Properties predicted by machine learning for possibly hypothetical materials (not simulated directly).

When interstitial Li in Rb3RhH5 (space group P4/mbm) is calculated with ML-r2SCAN with HSE06 band edges (remark: further charges may be stable), the trap level Et − Ev (0/+1) is 2.3 eV.
When tetragonal Mo2Si (space group P4/nmm) is calculated with ML-GGA-PBEsol, the modulus of rigidity (G) is 138 GPa.
We ran ML-r²SCAN on tetragonal GaBaO3 (space group P4/mbm) and found that its bulk modulus is 126 GPa.
We ran ML-HSE06 on Zr on Y's site in YBO2Se (space group Cmc21) (remark: further charges may be stable) and found that its trap level Et − Ev (0/+1) is 2.2 eV.